Estimates for ideal, clean interfaces

Cmcm HfSi2(010) on P63/mcm Hf5Ge3(10-10) | estimated r2SCAN+rVV10 | work of separation: 4.26 J/m²